Estimated by a model fitted to DFT

At the ML-predicted r2SCAN+rVV10 level, Ti₂N(110) on a ZrRu(111) substrate shows a W_sep of 4.53 J m-2. At the ML-predicted r2SCAN+rVV10 level, Im-3m V(100) on Fd-3m ZnGa2O4(100) (remark: this method failed a lab check: work of separation) shows a W_sep of 3.75 J m-2. According to ML-predicted r2SCAN+rVV10, Im-3m Ta(110) on P2/c YTaO4(001) (remark: this method failed a lab check: work of separation) has a W_sep of 2.12 J m-2. According to ML-predicted r2SCAN+rVV10, CaWO₄(001) on a Fe₂O₃(011̄2) substrate has a W_sep of 1.5 J m-2. According to ML-predicted r2SCAN+rVV10, Pm-3m ZrRu(110) on C2/m Sc2Si2O7(010) (remark: this method failed a lab check: work of separation) has a W_sep of 1.88 J m-2. At the ML-predicted r2SCAN+rVV10 level, VTc(100) on a LiH(100) substrate (remark: this method failed a lab check: work of separation) shows a W_sep of 1.47 J m-2. According to ML-predicted r2SCAN+rVV10, P-3m1 TiSe2(0001) on Pm-3m SrHg(111) has a W_sep of 1.38 J m-2. According to ML-predicted r2SCAN+rVV10, RuAl(110) on top of Sb₂O₃(100) (remark: this method failed a lab check: a work of adhesion's change between two substrates) has a W_sep of 0.81 J m-2. At the ML-predicted r2SCAN+rVV10 level, TaIrTe₄(001) on an Al(111) substrate shows a W_sep of 0.54 J m-2. At the ML-predicted r2SCAN+rVV10 level, NiSi₂(110) on a Ni₂Ge(100) substrate shows a W_sep of 2.45 J m-2. At the ML-predicted r2SCAN+rVV10 level, Pm-3m RbAu(110) on C2/m Ga2O3(100) shows a W_sep of 0.69 J m-2. According to ML-predicted r2SCAN+rVV10, Nb₃Ge(110) on a Zn₃Mo₂O₉(001) substrate (remark: this method failed a lab check: work of separation) has a W_sep of 2.4 J m-2.